These notes report only estimates from a machine-learned model of what the named methods would give, not calculations or measurements. Some random noise has been added.

Method: ML-predicted HSE; property: pairing energy (neutral pair from neutral constituents, energy cost of separating the pair); structure: a complex of an O-site vacancy and an Y-for-Ga substitution (V_O–Y_Ga) in beta-gallium oxide; value: 0.32 eV.
Within ML-predicted HSE, the pair binding energy for neutral pair from neutral constituents (> 0 is attractive) for a Sn vacancy next to a Se dopant on an O site in rutile tin dioxide (P42/mnm, no. 136) comes to 7.52 eV.
The short answer is that the ML-predicted HSE binding energy (neutral pair from neutral constituents, energy cost of separating the pair) for a H–Ru defect pair (H(F)–Ru(Ca)) in cubic calcium difluoride is 5.6 eV.
The ML-predicted HSE number for the binding energy (positive if they attract) (between neutral defects) of the (Vac_{Zn} + Y_{Zn}) complex in wurtzite zinc(II) oxide (P63mc) is 2.67 eV.
The entry for the Sn_Ga-Ru_Ga complex in GaP records the ML-predicted HSE pair binding energy for neutral defects (energy released on pairing) as 0.8 eV.
Density functional theory with ML-predicted HSE puts the association energy (neutral defects, positive if bound) for a pair made of a Si dopant on an O site and Ag at an interstitial site (Si_{O}–Ag_{i}) in rutile SnO2 at about 1.8 eV.
At the ML-predicted HSE level, the E_bind for neutral defects (positive = bound) for the Re_Si–Co_i center in HfSiO4 (I41/amd, no. 141) is 5.5 eV.
With ML-predicted HSE, the binding energy (energy cost of separating the pair) for neutral defects for a cobalt–sulfur defect pair (Co_Sn–S_O) in α-SnO (P4/nmm) is about 0.32 eV.
For reference, the ML-predicted HSE binding energy (neutral pair from neutral constituents, positive means attraction) for Ge-site Hf next to a Ge-site vacancy in α-quartz GeO$_{2}$ (P3$_{1}$21) is 2.75 eV.
For a system consisting of a chromium-on-gallium substitution complexed with a palladium-on-gallium substitution in zinc-blende gallium antimonide (F-43m), the ML-predicted HSE E_bind (> 0 is attractive) for neutral pair from neutral constituents is 0.48 eV.
ML-predicted HSE binding energy (positive if they attract) (between neutral defects) for substitutional Se on the As site adjacent to a Ga vacancy defect in zinc blende GaAs (F-43m, #216): about 1.93 eV.
